β-Ga2O3(100)–Ni3Sb interface by ML-r2SCAN -> interfacial energy γ 1.31 J/m²
AlAs(001)–AgZn interface by ML-r2SCAN -> interfacial energy γ 0.83 J/m²
GaSb(110)–TiSb interface by ML-r2SCAN -> interfacial energy γ 0.75 J/m²
β-Ga2O3(100)–V3Sb interface by ML-r2SCAN -> interfacial energy γ 0.25 J/m²
GaSb(001)–HfNi2Ga interface by ML-r2SCAN -> interfacial energy γ 0.71 J/m²
YNi on InGaP2(001) by ML-r2SCAN -> interfacial energy γ -1.81 J/m²
AlGaN2(0001)–Ca2In interface by ML-r2SCAN -> interfacial energy γ 0.70 J/m²
AlGaSb2(001)–AuGa2 interface by ML-r2SCAN -> interfacial energy γ 0.52 J/m²
Si(001)–Ti2AlC interface by ML-r2SCAN -> interfacial energy γ -0.02 J/m²
Ta5Si3 on ZnO(0001) by ML-r2SCAN -> interfacial energy γ 0.29 J/m²
BAs(110)–VGe2 interface by ML-r2SCAN -> interfacial energy γ 1.38 J/m²
Y on 3C-SiC(110) by ML-r2SCAN -> interfacial energy γ 0.76 J/m²
AlN(000-1)–ZrRuSi interface by ML-r2SCAN -> interfacial energy γ 2.05 J/m²
3C-SiC(001)–Ga interface by ML-r2SCAN -> interfacial energy γ 1.59 J/m²
AlGaN2(0001)–Ti3Cu4 interface by ML-r2SCAN -> interfacial energy γ -0.37 J/m²
AlN(0001)–ZrCu5 interface by ML-r2SCAN -> interfacial energy γ 1.68 J/m²